{"compound": "Ag6MgGe2", "space_group": "C2/m", "method": "ML-r2SCAN", "largest intraband plasma frequency [eV]": 6.05}
{"compound": "BaZrP2", "space_group": "R-3m", "method": "ML-r2SCAN", "largest intraband plasma frequency [eV]": 1.82}
{"compound": "SiMn3Ge4", "space_group": "Pm", "method": "ML-r2SCAN", "largest intraband plasma frequency [eV]": 3.34}
{"compound": "Mg5Pd4Pt", "space_group": "Pmmm", "method": "ML-r2SCAN", "largest intraband plasma frequency [eV]": 6.92}